Machine-learning estimates for real and hypothetical materials (not first-principles results)

ML-HSE06 predicts that La on Ag's site in AgInGeTe4 (I-4) (remark: further charges may be stable) has a transition level above valence band (+1/0) of 0.95 eV.
an ML model of the study of adsorption in HSE06 (starting from r2SCAN's structures) predicts that RuCo₄Ni₇ (107) (#139) has an adsorption energy of CO by HSE06 of -2.01 eV.